Output of a DFT surrogate for materials that may not exist:

Bi2TeS2 [P321] / ML-r²SCAN / predicted volume deformation potential of the band gap a$_{V}$: 2.25 eV
GaGeO$_{3}$ [#162] / ML-r2SCAN+rVV10 / predicted volume deformation potential of the band gap a$_{V}$: -9.73 eV
Ba$_{4}$La$_{2}$Ti$_{3}$Ta$_{2}$O$_{18}$ [#166] / ML-r²SCAN / predicted volume deformation potential of the band gap a$_{V}$: -2.27 eV
BiTeF [#186] / ML-r2SCAN+rVV10 / predicted volume deformation potential of the band gap a$_{V}$: 1.77 eV
HgAcAuS$_{3}$ [#11] / ML-r2SCAN+rVV10 / predicted volume deformation potential of the band gap a$_{V}$: 1.55 eV
Sr$_{3}$V$_{6}$Ni$_{2}$O$_{17}$ [#2] / ML-r2SCAN+U / predicted volume deformation potential of the band gap a$_{V}$: 1.17 eV
NiSnF$_{6}$ [#163] / ML-r2SCAN+U / predicted volume deformation potential of the band gap a$_{V}$: -0.18 eV
AsH$_{2}$NO$_{2}$ [#4] / ML-r2SCAN+rVV10 / predicted volume deformation potential of the band gap a$_{V}$: 0.03 eV
NaBi3O6 [P2/m] / ML-r²SCAN / predicted volume deformation potential of the band gap a$_{V}$: -1.67 eV
Fe$_{2}$Si$_{2}$SbMo$_{2}$O$_{14}$ [#161] / ML-r2SCAN+U+rVV10 / predicted volume deformation potential of the band gap a$_{V}$: 0.89 eV
SrMoSiO5 [C2/c] / ML-r2SCAN+U / predicted volume deformation potential of the band gap a$_{V}$: 0.58 eV
Ag$_{2}$CaCl$_{4}$ [#64] / ML-r²SCAN / predicted volume deformation potential of the band gap a$_{V}$: 0.08 eV
RbCoInF$_{6}$ [#15] / ML-r2SCAN+U / predicted volume deformation potential of the band gap a$_{V}$: 0.00 eV
CuCa$_{2}$(PO$_{4}$)$_{2}$ [#2] / ML-r²SCAN / predicted volume deformation potential of the band gap a$_{V}$: -0.77 eV
BaP$_{3}$ [#14] / ML-r2SCAN+rVV10 / predicted volume deformation potential of the band gap a$_{V}$: 1.87 eV
BiCa$_{4}$O(BO$_{3}$)$_{3}$ [#8] / ML-r²SCAN / predicted volume deformation potential of the band gap a$_{V}$: -1.84 eV